Predictions of a model fitted to DFT.

Ba2InAlO5 (Ima2) / ML-DFT-r2SCAN / energy harvesting figure of merit in the optimum orientation 3.95 GPa
InAlV2O8 (I-4m2) / ML-DFT-r2SCAN / energy harvesting figure of merit in the optimum orientation 1.08 GPa
LaAl7Ga3P3O24 (R32) / ML-DFT-r2SCAN / energy harvesting figure of merit in the optimum orientation 5.50 GPa
Mg2CdHgS4 (I-42m) / ML-DFT-r2SCAN / energy harvesting figure of merit in the optimum orientation 1.88 GPa
Be2Zr2As3P (C2) / ML-r2SCAN+rVV10 and r2SCAN / energy harvesting figure of merit in the optimum orientation 0.65 GPa
BaZnSbTe4 (C2) / ML-r2SCAN+U and HSE06 / energy harvesting figure of merit in the optimum orientation 1.63 GPa
Li2BeSiS4 (I-42m) / ML-DFT-r2SCAN / energy harvesting figure of merit in the optimum orientation 0.74 GPa
K4Na2AsP (P-6m2) / ML-r2SCAN+rVV10 and r2SCAN / energy harvesting figure of merit in the optimum orientation 0.13 GPa
Zr11SbO24 (P1) / ML-r2SCAN+U and HSE06 / energy harvesting figure of merit in the optimum orientation 9.11 GPa
InPO2S2 (C2) / ML-r2SCAN+rVV10 and r2SCAN / energy harvesting figure of merit in the optimum orientation 3.08 GPa
Po3Se14O (P1) / ML-r2SCAN+rVV10 and r2SCAN / energy harvesting figure of merit in the optimum orientation 1.87 GPa
Cd5OSe4 (I-4m2) / ML-DFT-r2SCAN / energy harvesting figure of merit in the optimum orientation 1.49 GPa
CaIn2O5 (C2) / ML-DFT-r2SCAN / energy harvesting figure of merit in the optimum orientation 3.26 GPa
Ga2AlAsSe3 (Cm) / ML-r2SCAN+rVV10 and r2SCAN / energy harvesting figure of merit in the optimum orientation 0.25 GPa
TbN (R3m) / ML-DFT-r2SCAN / energy harvesting figure of merit in the optimum orientation 11.11 GPa
Na5Gd4Si4O16F (I-4) / ML-DFT-r2SCAN / energy harvesting figure of merit in the optimum orientation 0.83 GPa
Hg3BeS4 (P-43m) / ML-r2SCAN+rVV10 and r2SCAN / energy harvesting figure of merit in the optimum orientation 3.34 GPa
H2SnTeS2 (Imm2) / ML-r2SCAN+rVV10 and r2SCAN / energy harvesting figure of merit in the optimum orientation 1.05 GPa
Zn2Ga4Se6SO (P1) / ML-r2SCAN+rVV10 and r2SCAN / energy harvesting figure of merit in the optimum orientation 0.35 GPa
GeHNaN2 (P212121) / ML-r2SCAN+rVV10 and r2SCAN / energy harvesting figure of merit in the optimum orientation 0.82 GPa
CoFe3(AsO4)(SO4)(OH)6 (R3m) / ML-r2SCAN+U and HSE06 / energy harvesting figure of merit in the optimum orientation 0.68 GPa
GaPSe2Mg2 (C2) / ML-r2SCAN+rVV10 and r2SCAN / energy harvesting figure of merit in the optimum orientation 0.75 GPa
CsVO2N2H4 (P43212) / ML-DFT-r2SCAN / energy harvesting figure of merit in the optimum orientation 0.03 GPa
LiGe3AsTe5 (R3m) / ML-r2SCAN+rVV10 and r2SCAN / energy harvesting figure of merit in the optimum orientation 5.76 GPa